Approximate values from a learned model for real and hypothetical materials (not simulated directly)

Q: What does ML-HSE06 hybrid DFT give for a zinc interstitial in ZnGa2O4 (space group Fd-3m, #227) (remark: further charges may be stable)?
A: The transition level above valence band (+1/0) is 4.40 eV.

Task: estimate the ML-r2SCAN meta-GGA result for Hf2GaCu7O8(001) surface (space group P-1, #2).
Answer: ionization potential 5.06 eV

Task: estimate the ML-GGA-PBEsol result for Ca2LuS3 (space group P-3m1).
Answer: resistivity at 300 K 23.0 μΩ cm

Task: estimate the ML-r2SCAN+U result for BaNiF4(001) surface (space group Pmmm, #47) (from the bulk band edges).
Answer: ionization potential 6.83 eV